According to ML-r2SCAN+rVV10, β-Ta2N(0001) on a monoclinic PbTi3O7(001) substrate (remark: this method failed a lab check) has a work of separation of 2.92 J/m^2.
According to ML-DFT-r2SCAN, a trigonal Nd3AuIn2(0001) slab (space group P-3m1, trigonal) has a surface energy σ of 0.96 J/m^2.
According to ML-r2SCAN+rVV10, P21/c Ag2SiS3(10-1) on Fm-3m BaF2(111), fit 3 (remark: this method failed a lab check) has a work of separation of 0.40 J/m^2.
At the ML-DFT-r2SCAN level, a cubic Sr4Mo3Au2(100) slab (space group F-43m, cubic) shows a surface energy σ of 0.55 J/m^2.